Calculated results with some random noise added

When F at a C site in 4H-SiC is calculated with approximate HSE06, the energy of the +3/+1 transition above the valence band top is 1.02 eV.